Machine-learning estimates, not calculations

Formula  Theory  Remark  Work of separation [J/m²]
SmRh(111) on top of In$_{6}$WO$_{12}$(0001)  ML-r2SCAN+rVV10  this method failed a lab check: work of separation  2.5